Estimated by a model fitted to DFT

* HfO2 [P21/c], interstitial As diffusion, monoclinic, charge +1: ML-r2SCAN migration barrier 2.72 eV
* MoS2 [P63/mmc], Ni migration by the interstitial mechanism, bulk 2H, charge +1: surrogate r2SCAN diffusion barrier 0.67 eV
* Si [Fd-3m], silver migration by the interstitial mechanism, diamond-cubic, charge 0: surrogate HSE06 diffusion barrier 0.38 eV
* Au, Pt_Au with a neighbouring V_Au, fcc: estimated r2SCAN rate-limiting migration barrier 1.14 eV
* GeO2, +3 state of Fe_i, rutile: surrogate r2SCAN long-range migration barrier 0.94 eV
* Al2O3, Co on interstitial sites [+1], θ-phase: estimated r2SCAN migration barrier 0.3 eV
* SiC [F-43m], N_Si + V_Si complex carrying total charge -1, 3C: ML-r2SCAN migration barrier 5.83 eV
* zinc-blende ZnTe, mobile interstitial Ta, q = 0: ML-r2SCAN hopping barrier for long-range diffusion 1.35 eV
* GaSb, diffusing Ta interstitials with charge +2, zinc-blende: surrogate HSE06 energy barrier for diffusion (excluding formation) 1.57 eV
* zinc-blende ZnS, Al interstitial in charge state +3: ML-predicted r2SCAN diffusion barrier 1.53 eV
* GaAs [F-43m], W_i^0, zinc-blende: ML-estimated r2SCAN kinetic barrier to long-range diffusion 1.29 eV
* WS2, +1 state of interstitially diffusing Ga, bulk 2H: ML-predicted r2SCAN rate-limiting migration barrier 1.31 eV
* La2O3 [P-3m1], Pd_int in the 0 charge state, hexagonal: ML-predicted r2SCAN migration enthalpy 0.62 eV
* GaN, Ta substituting Ga and migrating via a Ga vacancy with charge -1, wurtzite: estimated r2SCAN kinetic barrier to long-range diffusion 2.66 eV
* In2O3 [Ia-3], vacancy-mediated P_O (V_O partner) [+1], bixbyite: surrogate r2SCAN migration barrier 2.19 eV
* zinc-blende BAs, Mn interstitial carrying total charge +2: ML-estimated HSE06 migration enthalpy 1.55 eV
* Cu2O [Pn-3m], +3 state of the interstitial La atom, cuprite: ML-HSE06 diffusion barrier 0.84 eV
* CdTe [F-43m], Co interstitial [+2], zinc-blende: surrogate r2SCAN long-range migration barrier 0.43 eV
* rhombohedral LiTaO3, interstitially diffusing Cu in charge state 0: surrogate r2SCAN rate-limiting migration barrier 1.22 eV
* Si3N4 [P63/m], selenium migration by the vacancy mechanism, β-phase, on N's site, paired with a vacancy of N, charge +2: ML-estimated HSE06 migration barrier 5.12 eV
* BN, diffusing Cr interstitials carrying total charge +1, zinc-blende: ML-predicted r2SCAN rate-limiting migration barrier 1.92 eV
* Y2O3, B on the Y site paired with a Y vacancy [-3], bixbyite: ML-predicted HSE06 migration barrier 2.09 eV
* ZnSe, Pt(i) in the 0 charge state, zinc-blende: estimated r2SCAN long-range migration barrier 0.67 eV
* ZrO2 [P21/c], interstitial chlorine diffusion, monoclinic, charge +3: surrogate HSE06 migration enthalpy 2.19 eV
* InGaAs2 [P-4m2], W migration by the interstitial mechanism, ordered zinc-blende, charge +3: ML-estimated r2SCAN energy barrier for diffusion (excluding formation) 1.23 eV
* HfZrO4, interstitial N atom [-1], ordered ferroelectric: ML-predicted r2SCAN energy barrier for diffusion (excluding formation) 0.91 eV
* HfSiO4, Se_O–V_O pair [+2], zircon-type: estimated r2SCAN migration enthalpy 2.88 eV
* SiGe [F-43m], Cu migration by the interstitial mechanism, ordered zinc-blende, charge -1: estimated r2SCAN migration barrier 0.62 eV
* Ge, Ta in interstitial configuration carrying total charge 0, diamond-cubic: ML-estimated r2SCAN migration barrier 1.84 eV
* YF3 [Pnma], rhenium migration by the interstitial mechanism, orthorhombic, charge +3: estimated r2SCAN energy barrier for diffusion (excluding formation) 2 eV
* SnO [P4/nmm], N in interstitial configuration [0], tetragonal: ML-estimated r2SCAN migration enthalpy 1.2 eV
* bulk 2H-WSe2, Fe in interstitial configuration, q = 0: ML-HSE06 activation energy for migration 1.03 eV